Predictions of a model fitted to DFT for possibly hypothetical materials

ML-r2SCAN+U gives tetragonal Ge2 O6 Sn1 (P4$_2$/mnm) (T/K = 300) an isotopically pure lattice thermal conductivity of 23.7 W/(m K).
ML-DFT (r2SCAN) gives CsMg14AlO16 (Pmmm) a mean lattice thermal conductivity with one isotope of each element at 300 K by the Boltzmann equation in r2SCAN of 12.6 W/(m K).